Q: What does ML-r2SCAN give for TaTi6BN6 (I-43m)?
A: The K0 is 284 GPa.

Q: What does ML-r²SCAN with HSE06 band edges give for O on F's site in PbF2 (I4/mmm) (remark: further charges may be stable)?
A: The acceptor ionization energy (0/-) is 1.54 eV.

Q: What does ML-r²SCAN+rVV10 give for amorphous Zr54Al38W8 oxide (remark: a learned potential made the glass)?
A: The ρ is 4.97 g/cm3.

Q: What does ML-r2SCAN give for orthorhombic NaCuHfS3 (sodium copper hafnium sulfide) (No. 31)?
A: The electron effective mass m* is 0.95 m_0.

Task: estimate the ML-r2SCAN result for monoclinic Li2HfMoN4 (lithium hafnium molybdenum nitride) (No. 7) (remark: without LO-TO splitting).
Answer: highest phonon wavenumber at q = 0 (without LO–TO splitting) 883 cm^-1

Q: What does ML-r2SCAN give for an isolated Ir solute atom in hexagonal aluminium (Al) (No. 194)?
A: The solution enthalpy referenced to the pure solute element is -2.19 eV.

Task: estimate the ML-r²SCAN+rVV10 result for an Ibam Ba2ZnAs2(110)/P21 Te2O5(10-1) junction, lattice match 2 (remark: this method failed a lab check).
Answer: ideal work of separation 1.77 J m⁻²

Task: estimate the ML-r2SCAN result for orthorhombic platinum(II) sulfate (PtSO4) (No. 72).
Answer: high-frequency relative permittivity 3.77